Estimates for ideal, clean interfaces

We ran estimated r2SCAN+rVV10 on P6/mmm BaAg5(0001) on Pm-3m TmAu(111) and found that its ideal work of separation (W_sep) is 1.98 J/m^2.

When tetragonal tribarium silicate (112) grown on cubic lithium selenide (110) is calculated with estimated r2SCAN+rVV10, the ideal work of separation (W_sep) is 0.49 J/m^2.

We ran estimated r2SCAN+rVV10 on cubic PaAs(100) grown on hexagonal cadmium bromide (0001) [4H polytype] (remark: this method failed a lab check: work of separation) and found that its ideal work of separation (W_sep) is 0.45 J/m^2.

We ran estimated r2SCAN+rVV10 on cubic magnesium aluminate (110) grown on cubic sodium chloride (100) and found that its ideal work of separation (W_sep) is 0.65 J/m^2.

When trigonal Ti6O(10-10) grown on cubic SmRh(110) is calculated with estimated r2SCAN+rVV10, the ideal work of separation (W_sep) is 3.38 J/m^2.

We ran estimated r2SCAN+rVV10 on hexagonal cobalt(0001) grown on orthorhombic sodium tetrafluoroaluminate (010) (remark: this method failed a lab check: work of separation) and found that its ideal work of separation (W_sep) is 0.31 J/m^2.

We ran estimated r2SCAN+rVV10 on hexagonal zirconium monotelluride (11-20) grown on cubic dirhodium phosphide (100) and found that its ideal work of separation (W_sep) is 3.34 J/m^2.

When hexagonal ruthenium(10-10) grown on monoclinic zirconia(110) is calculated with estimated r2SCAN+rVV10 (remark: this method failed a lab check: work of separation), the ideal work of separation (W_sep) is 1.61 J/m^2.

We ran estimated r2SCAN+rVV10 on hexagonal scandium oxysulfide (0001) grown on tetragonal tantalum borate (100) and found that its ideal work of separation (W_sep) is 1.31 J/m^2.

We ran estimated r2SCAN+rVV10 on tetragonal calcium tungstate (001) grown on orthorhombic AlGaN2(100) [wurtzite (11-20)] and found that its ideal work of separation (W_sep) is 2.36 J/m^2.

We ran estimated r2SCAN+rVV10 on P63/mmc La(0001) on I41/amd Sn(110) and found that its ideal work of separation (W_sep) is 2.35 J/m^2.

We ran estimated r2SCAN+rVV10 on cubic FeNi3(100) grown on rhombohedral HgIn(11-20) and found that its ideal work of separation (W_sep) is 2.44 J/m^2.

We ran estimated r2SCAN+rVV10 on orthorhombic lead chloride (100) grown on cubic zinc sulfide (110) and found that its ideal work of separation (W_sep) is 0.4 J/m^2.

When hexagonal thulium(10-11) grown on cubic HfIr3(100) is calculated with estimated r2SCAN+rVV10, the ideal work of separation (W_sep) is 5.04 J/m^2.

We ran estimated r2SCAN+rVV10 on cubic manganese sulfide (100) grown on tetragonal zirconia(100) and found that its ideal work of separation (W_sep) is 1.25 J/m^2.

When cubic copper niobium sulfide (110) grown on monoclinic zirconium triselenide (001) is calculated with estimated r2SCAN+rVV10, the ideal work of separation (W_sep) is 0.52 J/m^2.

We ran estimated r2SCAN+rVV10 on hexagonal titanium(0001) grown on tetragonal dicobalt boride (101) and found that its ideal work of separation (W_sep) is 5.74 J/m^2.

We ran estimated r2SCAN+rVV10 on cubic LaZn(111) grown on cubic zirconium nitride (100) and found that its ideal work of separation (W_sep) is 1.87 J/m^2.

When orthorhombic Hf3AlN(010) grown on cubic SiGe(110) is calculated with estimated r2SCAN+rVV10 (remark: this method failed a lab check: work of separation), the ideal work of separation (W_sep) is 3.71 J/m^2.

We ran estimated r2SCAN+rVV10 on Mg(0001) on MgSiN2(100) (β-NaFeO2 structure) (remark: this method failed its lab check) and found that its separation work is 1.48 J/m^2.

We ran estimated r2SCAN+rVV10 on cubic hafnium carbide (100) grown on cubic ScRh3(110) and found that its ideal work of separation (W_sep) is 3.2 J/m^2.

We ran estimated r2SCAN+rVV10 on tetragonal tantalum borate (100) grown on orthorhombic potassium cuprate(III) (110) and found that its ideal work of separation (W_sep) is 0.46 J/m^2.

When orthorhombic ZrPtGe(001) grown on hexagonal Zr3Al3C5(0001) is calculated with estimated r2SCAN+rVV10, the ideal work of separation (W_sep) is 3.04 J/m^2.

We ran estimated r2SCAN+rVV10 on tetragonal CoPt(001) grown on cubic copper(111) and found that its ideal work of separation (W_sep) is 3.83 J/m^2.